Surrogate-model predictions

[ML-HSE06] monoclinic HfO2, As-Nb pair (As_Hf–Nb_Hf): binding energy of the complex (neutral pair from neutral constituents, positive = bound) = 1.14 eV
[estimated HSE06] β-Ga2O3 (space group C2/m, monoclinic), Sc-Li pair (Sc_Ga–Li_i): binding energy of the complex (neutral pair from neutral constituents, positive = bound) = 0.06 eV
[surrogate HSE06] MgO, F-H pair (F_i–H_i): binding energy of the complex (Fermi level at the valence band maximum, positive = bound) = 0.04 eV
[surrogate HSE06] 2H-MoS2 (space group P63/mmc), Y on Mo's site next to interstitial O: binding energy of the complex (Y_Mo^{2-} + O_i^{0} → (Y_Mo-O_i)^{2-}, positive = bound) = 0.22 eV
[ML-predicted HSE06] α-Al2O3, Cl-Nb pair (Cl_O–Nb_Al): binding energy of the complex (Cl_O^{+} + Nb_Al^{2+} → (Cl_O-Nb_Al)^{3+}, positive = bound) = -0.73 eV
[surrogate HSE06] GaN, C-O pair (C_N–O_i): binding energy of the complex (C_N^{-} + O_i^{0} → (C_N-O_i)^{-}, positive = bound) = 0.52 eV
[estimated HSE06] tetragonal SrTiO3 (space group I4/mcm, tetragonal), Ga-Ta pair (Ga_Sr–Ta_Sr): binding energy of the complex (Fermi level in the middle of the gap, positive = bound) = 0.16 eV
[surrogate HSE06] cubic BN, I-Mo pair (I_N–Mo_B): binding energy of the complex (I_N^{+} + Mo_B^{0} → (I_N-Mo_B)^{+}, positive = bound) = 2.91 eV
[surrogate HSE06] HfZrO4 (space group Pc, monoclinic), K-vacancy pair (K_Zr–V_Zr), long-range-ordered alloy: binding energy of the complex (K_Zr^{3-} + V_Zr^{4-} → (K_Zr-V_Zr)^{7-}, positive = bound) = -0.9 eV
[estimated HSE06] InGaZnO4 (space group P2/m, monoclinic), Si-O pair (Si_O–O_i), long-range-ordered alloy: binding energy of the complex (Si_O^{4+} + O_i^{+} → (Si_O-O_i)^{5+}, positive = bound) = 1.97 eV
[estimated HSE06] diamond-cubic Ge (space group Fd-3m), interstitial K next to interstitial O: binding energy of the complex (neutral pair from neutral constituents, positive = bound) = 0.39 eV
[ML-HSE06] rutile SnO2, Fe-S pair (Fe_Sn–S_O): binding energy of the complex (Fe_Sn^{0} + S_O^{0} → (Fe_Sn-S_O)^{0}, positive = bound) = 0.37 eV